Machine-learning estimates, not calculations

| formula | symmetry | system | method | remark | result |
|---|---|---|---|---|---|
| β-gallium sesquioxide | C2/m | substitutional rhenium on the gallium site adjacent to a fluorine interstitial | ML-estimated hybrid DFT (HSE06) | shallow levels aren't counted | ε(2+/1+) − Ev 1.84 eV |
| 2H-MoS2 | P63/mmc | Li on Mo's site next to P on Mo's site | ML-hybrid DFT (HSE06) | shallow levels aren't counted | ε(1-/2-) − Ev 0.69 eV |